About these data: all values are estimated by a machine-learned model of the named method and are neither calculated nor measured. Some random noise has been added.

[surrogate DFT-HSE06] The pair binding energy (isolated defects minus complex) for neutral pair from neutral constituents for a Ti dopant on a Ga site paired with F in an interstitial position in beta-gallium oxide is 3.9 eV.
What does surrogate DFT-HSE06 give for the pairing energy (energy released on pairing) for neutral defects of Ba_Si–Auᵢ in alpha-quartz silicon(IV) oxide? 4.0 eV.
The surrogate DFT-HSE06 result for the binding energy (positive if they attract) (between neutral defects) of a pair made of Cl replacing S and Ni replacing Zn in zinc-blende ZnS is about 1.6 eV.
Within the surrogate DFT-HSE06 approximation, the E_b (energy released on pairing) for neutral defects for a pair made of chlorine substituting for oxygen and zinc at an interstitial site in quartz-type GeO2 takes the value -0.22 eV.
Method: surrogate DFT-HSE06; property: E_b (neutral defects, positive means attraction); structure: a complex of Ru replacing Ge and a W interstitial defect (Ru_Ge–Wᵢ) in α-quartz GeO₂; value: 6.1 eV.
Within surrogate DFT-HSE06, the complex binding energy for neutral pair from neutral constituents (energy released on pairing) for Si on N's site next to interstitial C in BN (F-43m) comes to 2.7 eV.
For Be on Ga's site next to N on O's site in InGaZnO4 (P2/m, an ordered alloy), the binding energy of the complex (neutral defects, positive means attraction) expected from surrogate DFT-HSE06 is about 0.2 eV.
Estimated binding energy (positive if they attract) (between neutral defects) for Pd_Si–Mo_Si in 4H-silicon carbide (surrogate DFT-HSE06): 1.5 eV.
This section concerns a pair made of a Cd dopant on a Si site and a Nb dopant on a Si site (CdSi–NbSi) in 4H-SiC, whose binding energy (positive if they attract) (between neutral defects) in surrogate DFT-HSE06 is 2.66 eV.
Result for Pt_i-H_i in zircon (ZrSiO4), surrogate DFT-HSE06 level, binding energy (positive if they attract) (between neutral defects): 1.4 eV.
At the surrogate DFT-HSE06 level, the binding energy of the complex for neutral defects (positive = bound) for a pair made of substitutional sulfur on the oxygen site and substitutional carbon on the titanium site in anatase titania (#141) is 1.02 eV.
